Machine-learning estimates, not calculations

Calculations on I41md NbAs(101) on I-42m Cu2CdSiTe4(001) with estimated r²SCAN+rVV10 (remark: this method failed a lab check: work of separation) yield a separation work of 1.2 J/m^2.
Calculations on hexagonal Cr2AlC (0001) on tetragonal Mn2Au (110) with estimated r²SCAN+rVV10 yield a separation work of 4.37 J/m^2.
With estimated r²SCAN+rVV10, we obtain for B20 PdGa (100) on α-GaGeTe (0001) (remark: this method failed a lab check: work of separation) a separation work of 0.59 J/m^2.
Calculations on bcc K (100) on tetragonal K2MgH4 (001) with estimated r²SCAN+rVV10 (remark: this method failed a lab check: work of separation) yield a separation work of 0.17 J/m^2.
Calculations on hexagonal Mg (0001) on hexagonal Pm (0001) with estimated r²SCAN+rVV10 yield a separation work of 1.6 J/m^2.
With estimated r²SCAN+rVV10, we obtain for cubic BaNbO3 (100) on orthorhombic BaGeO3 (001) (remark: this method failed a lab check: work of separation) a separation work of 1.22 J/m^2.
Calculations on tetragonal ZnF2 (100) on rock-salt NaI (110) with estimated r²SCAN+rVV10 yield a separation work of 0.64 J/m^2.
Calculations on rhombohedral RbLuO2 (10-14) on hexagonal InN (10-10) with estimated r²SCAN+rVV10 yield a separation work of 0.98 J/m^2.
With estimated r²SCAN+rVV10, we obtain for monoclinic Nb2O5 (100) on orthorhombic InGaN2 (010) [wurtzite (10-10)] a separation work of 1.19 J/m^2.
Calculations on Pnma FeB(110) on P-3m1 Nd2O2Se(0001) with estimated r²SCAN+rVV10 (remark: this method failed a lab check: work of separation) yield a separation work of 1.33 J/m^2.
Calculations on tetragonal FePd (001) on perovskite Ti3AlC (100) with estimated r²SCAN+rVV10 yield a separation work of 4.98 J/m^2.
Calculations on cubic TbHg (100) on cubic MgSe (100) with estimated r²SCAN+rVV10 (remark: this method failed a lab check: work of separation) yield a separation work of 1.26 J/m^2.